ML-r2SCAN meta-GGA predicts that a largely disordered Zr$_{3}$Pt/a-Al$_{2}$O$_{3}$ stack, interfacial oxygen 2 nm⁻² (remark: a learned potential made the glass; this method failed a lab check) has an effective work function of 3.6 eV.